Machine-learning estimates, not calculations

monoclinic Sr₂Ru₃O₁₀(10-1)/rock-salt NdS(100) stack by estimated r2SCAN+rVV10 → work of separation W_sep 3.67 J m⁻²
cubic YP(100)/cubic Cu₃TaS₄(100) stack by estimated r2SCAN+rVV10 (remark: this method failed a lab check: work of separation) → work of separation W_sep 1.14 J m⁻²
body-centered tetragonal In(110)/orthorhombic Si₂CN₄(100) stack by estimated r2SCAN+rVV10 (remark: this method failed a lab check: work of separation) → work of separation W_sep 0.95 J m⁻²
P63/mmc Na3As(0001) on Pnma SrCaSi(100) by estimated r2SCAN+rVV10 → work of separation W_sep 0.98 J m⁻²
B2 HoRh(100)/tetragonal W₅Si₃(110) stack by estimated r2SCAN+rVV10 → work of separation W_sep 4.58 J m⁻²
cubic AuZn(100)/cubic Y₂Ti₂O₇(100) stack by estimated r2SCAN+rVV10 (remark: this method failed a lab check: work of separation) → work of separation W_sep 1.22 J m⁻²
fcc Pb(111)/hcp Tl(10-11) stack by estimated r2SCAN+rVV10 → work of separation W_sep 0.97 J m⁻²
Cmcm YGe(001) on P63/mcm Sc5Ge3(10-10) by estimated r2SCAN+rVV10 → work of separation W_sep 2.27 J m⁻²
hexagonal Ru₂B₃(10-12)/tetragonal Bi₂OS₂(001) stack by estimated r2SCAN+rVV10 (remark: this method failed a lab check: work of separation) → work of separation W_sep 1.45 J m⁻²
Sr(001) on Ni2Si(101) (Co2Si structure) by estimated r2SCAN+rVV10 (remark: this method has passed no lab check, and failed one on pairs that react) → work of separation W_sep 2.1 J m⁻²
fcc Au(100)/rhombohedral NiS(02-21) stack by estimated r2SCAN+rVV10 → work of separation W_sep 1.41 J m⁻²
cubic Si(111)/cubic Ge(100) stack by estimated r2SCAN+rVV10 → work of separation W_sep 2.09 J m⁻²
monoclinic TaTe₂(20-1)/tetragonal ZrO₂(101) stack by estimated r2SCAN+rVV10 (remark: this method failed a lab check: work of separation) → work of separation W_sep 0.47 J m⁻²
trigonal BaMg₂P₂(0001)/GaSe(0001) [P6₃/mmc] stack by estimated r2SCAN+rVV10 → work of separation W_sep 0.35 J m⁻²
Os(0001) deposited on AlF₃(01−12) by estimated r2SCAN+rVV10 (remark: this method failed a lab check: a work of adhesion's change between two substrates) → work of separation W_sep 0.46 J m⁻²
P63/m Nb3S4(10-10) on Fm-3m Ir2P(111) by estimated r2SCAN+rVV10 → work of separation W_sep 2.05 J m⁻²